Machine-learning estimates for real and hypothetical materials (not simulated directly):

formula & functional & remark & n-type Schottky barrier height [eV] \\
\hline
AlGaN2(000-1)–HfIr3 interface & ML-r2SCAN with HSE06 band edges & this method failed a lab check & 2.23 \\
GaN(000-1)–VCoSi interface & ML-r2SCAN with HSE06 band edges & this method failed a lab check & 0.91 \\
AlGaN2(10-10)–Ta3Au interface & ML-r2SCAN with HSE06 band edges & this method failed a lab check & 1.60 \\
β-Ga2O3(001)–ZrCo interface & ML-r2SCAN with HSE06 band edges & this method failed a lab check & -0.09 \\